Within ML-r2SCAN+rVV10 with HSE06 band edges, strontium cyanamide (01-12) covered by YNiSb(110), coincidence cell 2 is found to have a VBO (YNiSb − SrCN2) of 2.77 eV. monoclinic gallium oxide (100) covered by silicon carbide (111)B [F-43m] was studied in ML-r2SCAN+rVV10 with HSE06 band edges, where its VBO (SiC − Ga2O3) equals 2.94 eV. I4/mmm Ca4As2O(001) on Pnma Sr3GeO(100) was studied in ML-r2SCAN+rVV10 with HSE06 band edges, where its VBO (Ca4As2O − Sr3GeO) equals -1.58 eV. indium phosphide (110) covered by calcium pyrovanadate (001) was studied in ML-r2SCAN+rVV10 with HSE06 band edges, where its VBO (Ca2V2O7 − InP) equals -3.12 eV. magnesium oxide (100) covered by zinc germanium arsenide (100) was studied in ML-r2SCAN+rVV10 with HSE06 band edges, where its VBO (ZnGeAs2 − MgO) equals 2.99 eV. monoclinic bismuth vanadate (010) covered by chromia(01-12) was studied in ML-r2SCAN+rVV10 with HSE06 band edges, where its VBO (Cr2O3 − BiVO4) equals 0.23 eV. Pm-3m Ca3BiN(100) on Fm-3m CaTe(100) was studied in ML-r2SCAN+rVV10 with HSE06 band edges, where its VBO (Ca3BiN − CaTe) equals 1.85 eV. barium zincate (01-12) covered by aluminum phosphide (110) was studied in ML-r2SCAN+rVV10 with HSE06 band edges, where its VBO (AlP − BaZnO2) equals 1.44 eV. Aea2 Si2CN4(100) on R-3m KErTe2(0001) was studied in ML-r2SCAN+rVV10 with HSE06 band edges (remark: 4f levels left out), where its VBO (Si2CN4 − KErTe2) equals -4.01 eV. P63/mmc YSF(10-10) on R3m GeTe(11-20) was studied in ML-r2SCAN+rVV10 with HSE06 band edges, where its VBO (YSF − GeTe) equals -2.43 eV. barium sulfide (100) covered by tin sesquisulfide (001) was studied in ML-r2SCAN+rVV10 with HSE06 band edges, where its VBO (Sn2S3 − BaS) equals 0.33 eV. tetragonal hafnium oxide (100) covered by Si3Ge(110) [diamond structure (100)] was studied in ML-r2SCAN+rVV10 with HSE06 band edges, where its VBO (Si3Ge − HfO2) equals 4.30 eV. boron subarsenide (10-11) covered by magnesium silicide (110), coincidence cell 3 was studied in ML-r2SCAN+rVV10 with HSE06 band edges, where its VBO (Mg2Si − B6As) equals 1.46 eV. Within ML-r2SCAN+rVV10 with HSE06 band edges, tin dioxide (101) covered by zinc selenide (100) is found to have a VBO (ZnSe − SnO2) of 2.19 eV. Within ML-r2SCAN+rVV10 with HSE06 band edges, rhombohedral lanthanum aluminate (0001) covered by silver indium sulfide (110), coincidence cell 3 is found to have a VBO (AgInS2 − LaAlO3) of 2.29 eV. Within ML-r2SCAN+rVV10 with HSE06 band edges, neodymium oxide (0001) covered by cubic zinc sulfide (110) (remark: 4f levels left out) is found to have a VBO (ZnS − Nd2O3) of 1.05 eV. Within ML-r2SCAN+rVV10 with HSE06 band edges, Pm-3m CsCl(100) on P212121 BaSiO3(001) is found to have a VBO (CsCl − BaSiO3) of -0.65 eV. strontium stannate (010) covered by tin(IV) fluoride (001) was studied in ML-r2SCAN+rVV10 with HSE06 band edges, where its VBO (SnF4 − SrSnO3) equals -4.35 eV. Within ML-r2SCAN+rVV10 with HSE06 band edges, trigonal lanthanum oxide (01-11) covered by magnesium fluoride (100) is found to have a VBO (MgF2 − La2O3) of -4.15 eV. Within ML-r2SCAN+rVV10 with HSE06 band edges, lithium phosphide (0001) covered by lanthanum yttrium oxide (110) is found to have a VBO (LaYO3 − Li3P) of -2.57 eV. chromium(III) chloride (0001) covered by silver bromide (110) was studied in ML-r2SCAN+rVV10 with HSE06 band edges, where its VBO (AgBr − CrCl3) equals 2.24 eV. neodymium oxytelluride (103) covered by lithium hydride (100) was studied in ML-r2SCAN+rVV10 with HSE06 band edges (remark: 4f levels left out), where its VBO (LiH − Nd2O2Te) equals -1.14 eV. Cu2HgGeS4(001) covered by molybdenum trioxide (100) was studied in ML-r2SCAN+rVV10 with HSE06 band edges, where its VBO (MoO3 − Cu2HgGeS4) equals -2.36 eV. Within ML-r2SCAN+rVV10 with HSE06 band edges, rubidium iodide (100) covered by zinc orthostannate (001) [spinel (100)] is found to have a VBO (Zn2SnO4 − RbI) of -0.28 eV.